Predictions of a model fitted to DFT for materials that may not exist (not simulated directly):

When Hf4MoN2 in I4/mmm is calculated with ML-r2SCAN, the intraband plasma frequency is 3.9 eV.

We ran ML-r2SCAN+rVV10 with HSE06 band edges on I4/mmm Ca4As2O(001) on P4/nmm PrSF(001) (remark: 4f levels left out) and found that its valence band offset of the film with respect to the substrate is 1.9 eV.

We ran ML-HSE06 on Cr3SnAs3Se13S6 in C2/c and found that its high-frequency dielectric constant is 7.1.

When the orthorhombic ScAlN2 (010) [wurtzite (10-10)]/rhombohedral GeTe (11-20) heterojunction is calculated with ML-r2SCAN+rVV10 with HSE06 band edges, the valence band offset of the film with respect to the substrate is -2.2 eV.

We ran ML-r2SCAN+rVV10 on P-3m1 Rb2PtC2(10-10) on P3121 GeO2(01-11), fit 2 (remark: this method failed a lab check) and found that its work of separation W_sep is 0.9 J/m2.

We ran ML-r2SCAN on the (112) surface of Ag3As in Cmcm and found that its vacuum work function is 4.6 eV.

When a neutral In vacancy in InAgCd2Se4 in I-4 (In-rich regime) is calculated with ML-r2SCAN, the formation energy E_f is 4.1 eV.

We ran ML-HSE06 with spin–orbit coupling on Al0.625Ga0.375As/Al0.5625Ga0.4375As on GaP(001) (remark: this method failed a lab check) and found that its valence band offset of the first layer with respect to the second layer is 0.0 eV.

When a N-for-O substitution in Hf3ZrO8 in P-1 is calculated with ML-r2SCAN with HSE06 band edges (remark: further charges may be stable), the (0/−1) defect level above the top of the valence band is 1.8 eV.

We ran ML-r2SCAN+rVV10 on cubic perovskite BaZrS3 and found that its CBM effective mass is 0.26 m0.

We ran ML-r2SCAN+rVV10 with HSE06 band edges on the orthorhombic Cd2GeAs4 (001)/cubic BeS (100) heterojunction and found that its valence band offset of the film with respect to the substrate is 1.5 eV.

When a TiAl3 contact on Cd2SeTe (110) is calculated with ML-r2SCAN, the interfacial energy σ is 1.0 J/m2.

We ran ML-r2SCAN on the (10-1) surface of C10H8 in P21/c (from the bulk band edges) and found that its VBM depth below vacuum is 5.2 eV.

We ran ML-HSE06 with spin–orbit coupling on the interface of AlAs0.3125P0.5Sb0.1875 with AlAs (substrate: AlSb(001)) (remark: this method failed a lab check) and found that its valence band offset of the first layer with respect to the second layer is 0.1 eV.

We ran ML-HSEsol on ZnGa2TiN4 in Pc and found that its estimated band-gap energy is 3.8 eV.

We ran ML-r2SCAN with HSE06 band edges on a Ca2In contact on Si (001), with O segregation (remark: this method failed a lab check) and found that its n-SBH is 0.4 eV.